1. Ag2Ti2O7 [C2/m]: ML-r²SCAN (remark: without LO-TO splitting) ω_max(Γ) 893 cm⁻¹
2. PdGeS3 [C2/m], Ge on S's site: ML-r²SCAN+rVV10 with HSE06 band edges (remark: further charges may be stable) trap level E_t − E_v (0/+) 0.9 eV
3. palladium platinum chloride PdPtCl6 [C2/m]: ML-r²SCAN+rVV10 m_h* 2.3 m_0
4. Tl4Cs8Sb3AsBr24 [P-1]: ML-r²SCAN ε_∞ 4.3